Surrogate-model predictions

Task: estimate the ML-r2SCAN+rVV10 result for an YCu5(10-10)/SrCl2(110) junction (remark: this method failed a lab check: work of separation).
Answer: work of separation 0.86 J/m²

Q: What does ML-r2SCAN+rVV10 give for a Ca3WO6(001)/Pb2O3(10-1) junction?
A: The work of separation is 1.29 J/m².

Task: estimate the ML-r2SCAN+rVV10 result for a NiF2(100)/BiAlO3(11-20) junction.
Answer: work of separation 1.85 J/m²

Q: What does ML-r2SCAN+rVV10 give for a CoSn(10-10)/ZrRu(100) junction?
A: The work of separation is 3.82 J/m².

Task: estimate the ML-r2SCAN+rVV10 result for F-43m InSb(110) on Pm-3m RbCaF3(100).
Answer: work of separation 0.3 J/m²

Task: estimate the ML-r2SCAN+rVV10 result for a Cr(100)/Fe3Al2Si4(010) junction.
Answer: work of separation 3.39 J/m²

Task: estimate the ML-r2SCAN+rVV10 result for a Nb5B6(010)/CrBr3(0001) junction (remark: this method failed a lab check: work of separation).
Answer: work of separation 0.92 J/m²

Task: estimate the ML-r2SCAN+rVV10 result for an InAs(110)/ZnCl2(100) junction.
Answer: work of separation 0.7 J/m²

Task: estimate the ML-r2SCAN+rVV10 result for P2/c YTaO4(001) on Pnma NaMgF3(010).
Answer: work of separation 1.67 J/m²

Q: What does ML-r2SCAN+rVV10 give for a Mo(100)/ScSb(100) junction?
A: The work of separation is 2.69 J/m².

Task: estimate the ML-r2SCAN+rVV10 result for an Y3Ge5(001)/TaN(10-10) [P-6m2] junction.
Answer: work of separation 1.42 J/m²

Task: estimate the ML-r2SCAN+rVV10 result for a Ta2B(211)/Ir3Ge7(110) junction.
Answer: work of separation 3.66 J/m²

Task: estimate the ML-r2SCAN+rVV10 result for a Mo3Ga(100)/MgTe(11-20) junction (remark: this method failed a lab check: work of separation).
Answer: work of separation 1.52 J/m²

Q: What does ML-r2SCAN+rVV10 give for a MoP2(010)/Ag3Sn(001) junction?
A: The work of separation is 1.37 J/m².

Task: estimate the ML-r2SCAN+rVV10 result for YTaO4(010) with a Na(110) overlayer (remark: this method failed a lab check: a work of adhesion's change between two substrates).
Answer: work of separation 0.66 J/m²

Task: estimate the ML-r2SCAN+rVV10 result for a RuAl(100)/Ta2B(101) junction.
Answer: work of separation 6.74 J/m²